Estimated by a model fitted to DFT

VTc(110) grown on MgTe(11-20) was studied in ML-r2SCAN+rVV10 (remark: this method failed a lab check: work of separation), where its work of interfacial separation equals 1.54 J/m². P4/mcc TaTe4(100) on Pmmn TaNi3(010) was studied in ML-r2SCAN+rVV10, where its work of interfacial separation equals 2.34 J/m². Within ML-r2SCAN+rVV10, ThTe(110) grown on SrS(100) (remark: this method failed a lab check: work of separation) is found to have a work of interfacial separation of 0.67 J/m². Within ML-r2SCAN+rVV10, Ga(010) on Si-terminated CoSi(111) (FeSi type) (remark: this method has passed no lab check, and failed one on pairs that react) is found to have a work of separation (WoS) of 2.93 J/m². Within ML-r2SCAN+rVV10, F-43m BP(111)A on R-3m Al4C3(0001) is found to have a work of interfacial separation of 1.77 J/m². Ti3AlC2(0001) grown on HfB2(0001) was studied in ML-r2SCAN+rVV10, where its work of interfacial separation equals 7.8 J/m². Within ML-r2SCAN+rVV10, NiAs(10-10) grown on VH2(111) is found to have a work of interfacial separation of 1.48 J/m². Zr3Te(110) grown on Nb6C5(110) was studied in ML-r2SCAN+rVV10, where its work of interfacial separation equals 4.87 J/m². AlB2(10-11) grown on PdCoO2(01-12) was studied in ML-r2SCAN+rVV10, where its work of interfacial separation equals 2.33 J/m². Within ML-r2SCAN+rVV10, P63/mmc Re(10-11) on Pm-3m MgPd(110) is found to have a work of interfacial separation of 3.66 J/m². TiN(001) on SrMoO4(001) (scheelite structure) was studied in ML-r2SCAN+rVV10 (remark: this method failed a lab check: a work of adhesion's change between two substrates), where its work of separation (WoS) equals 0.85 J/m². Within ML-r2SCAN+rVV10, Cr3C(001) grown on MgGeN2(100) (remark: this method failed a lab check: work of separation) is found to have a work of interfacial separation of 3.72 J/m². Within ML-r2SCAN+rVV10, I4/mcm Fe2B(211) on I41md NbAs(101) is found to have a work of interfacial separation of 3.37 J/m². Within ML-r2SCAN+rVV10, P63/mmc K3P(10-10) on Pnnm RuP2(010) is found to have a work of interfacial separation of 0.75 J/m². Within ML-r2SCAN+rVV10, CuSe2(101) grown on Co2FeAl(100) is found to have a work of interfacial separation of 3.21 J/m². Y4C5(010) grown on Pd20Te7(11-20) was studied in ML-r2SCAN+rVV10, where its work of interfacial separation equals 2.83 J/m².